Predictions of a model fitted to DFT.

## ML antimonene/Zn(0001) interface
ML-r2SCAN+rVV10 results
work per unit area to rigidly separate the interface: 0.47 J/m²